Estimated by a model fitted to DFT

{"compound": "baddeleyite-type hafnium oxide", "system": "molybdenum–carbon complex (Mo_{Hf}–C_{i})", "method": "surrogate HSE", "remark": "shallow levels aren't counted", "(+4/+5) transition level above the valence band [eV]": 2.15}
{"compound": "ordered Hf0.5Zr0.5O2", "space_group": "Pc", "system": "silver–tantalum complex (AgZr–TaHf), alloy with ordered site occupancy", "method": "ML-predicted HSE", "remark": "shallow levels aren't counted", "(-6/-4) transition level above the valence band [eV]": 5.49}
{"compound": "alpha-alumina", "system": "iron–lithium complex (Fe_{Al}–Li_{i})", "method": "ML-predicted HSE", "remark": "shallow levels aren't counted", "(-2/-1) double acceptor level above the valence band [eV]": 8.04}
{"compound": "4H-SiC", "space_group": "P63mc", "system": "Mg on Si's site next to Sc on C's site", "method": "ML-estimated HSE", "remark": "shallow levels aren't counted", "(0/+1) donor level above the valence band [eV]": 0.98}
{"compound": "cubic scandium oxide", "space_group": "Ia-3", "system": "boron–zirconium complex (BSc–ZrSc)", "method": "estimated HSE", "remark": "shallow levels aren't counted", "(+1/+2) double donor level above the valence band [eV]": 0.48}
{"compound": "wurtzite GaN", "space_group": "P63mc", "system": "C on Ga's site next to Hf on Ga's site", "method": "surrogate HSE", "remark": "shallow levels aren't counted", "(0/+1) donor level above the valence band [eV]": 3.02}
{"compound": "c-indium oxide", "system": "nitrogen–sodium complex (N_{O}–Na_{i})", "method": "surrogate HSE", "remark": "shallow levels aren't counted", "(0/+1) donor level above the valence band [eV]": 1.44}
{"compound": "wurtzite AlN", "space_group": "P63mc", "system": "Be on Al's site next to Sc on Al's site", "method": "ML-estimated HSE", "remark": "shallow levels aren't counted", "(-1/0) acceptor level above the valence band [eV]": 1.04}
{"compound": "zinc-blende GaAs", "space_group": "F-43m", "system": "Li on Ga's site next to O on As's site", "method": "ML-HSE", "remark": "shallow levels aren't counted", "(-1/0) acceptor level above the valence band [eV]": 0.06}
{"compound": "cubic Y2O3", "space_group": "Ia-3", "system": "Ag on Y's site next to As on Y's site", "method": "ML-HSE", "remark": "shallow levels aren't counted", "(-2/0) transition level above the valence band [eV]": 3.22}
{"compound": "alpha-quartz germanium dioxide", "space_group": "P3_121", "system": "aluminum–copper complex (Al_{Ge}–Cu_{i})", "method": "estimated HSE", "remark": "shallow levels aren't counted", "(-2/0) transition level above the valence band [eV]": 5.34}
{"compound": "hexagonal boron nitride", "system": "silicon–yttrium complex (SiN–YB)", "method": "ML-HSE", "remark": "shallow levels aren't counted", "(0/+1) donor level above the valence band [eV]": 2.66}
{"compound": "wurtzite zinc oxide", "space_group": "P6_3mc", "system": "silicon–manganese complex (Si_{O}–Mn_{i})", "method": "ML-HSE", "remark": "shallow levels aren't counted", "(+1/+2) double donor level above the valence band [eV]": 1.69}
{"compound": "monoclinic gallium oxide", "system": "iodine–zirconium complex (IO–ZrGa)", "method": "ML-estimated HSE", "remark": "shallow levels aren't counted", "(+3/+4) transition level above the valence band [eV]": 0.33}
{"compound": "cubic diamond (carbon)", "system": "oxygen–potassium complex (O_{C}–K_{i})", "method": "estimated HSE", "remark": "shallow levels aren't counted", "(-1/0) acceptor level above the valence band [eV]": 3.48}
{"compound": "InGaZnO4", "space_group": "P2/m", "system": "Si on O's site next to interstitial Na, an ordered alloy", "method": "surrogate HSE", "remark": "shallow levels aren't counted", "(+1/+3) transition level above the valence band [eV]": 1.55}
{"compound": "alpha-quartz SiO2", "space_group": "P3221", "system": "Be on Si's site next to interstitial K", "method": "ML-HSE", "remark": "shallow levels aren't counted", "(-1/0) acceptor level above the valence band [eV]": 2.08}
{"compound": "rutile (titanium dioxide)", "system": "aluminum–chromium complex (Al_{Ti}–Cr_{i})", "method": "ML-estimated HSE", "remark": "shallow levels aren't counted", "(0/+1) donor level above the valence band [eV]": 2.37}
{"compound": "2H-WS2", "space_group": "P63/mmc", "system": "Be on W's site next to O on S's site", "method": "surrogate HSE", "remark": "shallow levels aren't counted", "(-2/-1) double acceptor level above the valence band [eV]": 0.62}
{"compound": "periclase (magnesium oxide)", "system": "gallium–carbon complex (Ga_{Mg}–C_{i})", "method": "estimated HSE", "remark": "shallow levels aren't counted", "(+1/+2) double donor level above the valence band [eV]": 2.77}
{"compound": "diamond cubic silicon", "space_group": "Fd-3m", "system": "silver–antimony complex (AgSi–SbSi)", "method": "ML-estimated HSE", "remark": "shallow levels aren't counted", "(-1/0) acceptor level above the valence band [eV]": 0.79}
{"compound": "rutile tin dioxide", "system": "indium–lithium complex (InSn–LiSn)", "method": "ML-predicted HSE", "remark": "shallow levels aren't counted", "(0/+1) donor level above the valence band [eV]": 0.67}
{"compound": "CaF2", "space_group": "Fm-3m", "system": "Sc on Ca's site next to Si on Ca's site", "method": "ML-estimated HSE", "remark": "shallow levels aren't counted", "(-1/0) acceptor level above the valence band [eV]": 8.06}
{"compound": "β-silicon nitride", "system": "boron–barium complex (BSi–BaSi)", "method": "ML-predicted HSE", "remark": "shallow levels aren't counted", "(-2/-1) double acceptor level above the valence band [eV]": 2.46}
{"compound": "zinc blende indium phosphide", "system": "gallium–lithium complex (Ga_{P}–Li_{i})", "method": "ML-estimated HSE", "remark": "shallow levels aren't counted", "(+1/+2) double donor level above the valence band [eV]": 0.21}
{"compound": "baddeleyite (zirconia)", "system": "calcium–molybdenum complex (CaZr–MoZr)", "method": "estimated HSE", "remark": "shallow levels aren't counted", "(-3/-2) triple acceptor level above the valence band [eV]": 4.91}
{"compound": "sinoite (disilicon dinitride oxide)", "system": "phosphorus–selenium complex (PSi–SeN)", "method": "ML-HSE", "remark": "shallow levels aren't counted", "(0/+2) transition level above the valence band [eV]": 3.09}
{"compound": "antiferrodistortive strontium titanate", "system": "iron–silicon complex (FeTi–SiO)", "method": "ML-estimated HSE", "remark": "shallow levels aren't counted", "(-4/-3) transition level above the valence band [eV]": 3.24}
{"compound": "2H-molybdenum disulfide", "space_group": "P6_3/mmc", "system": "beryllium–manganese complex (Be_{Mo}–Mn_{i})", "method": "estimated HSE", "remark": "shallow levels aren't counted", "(0/+1) donor level above the valence band [eV]": 0.09}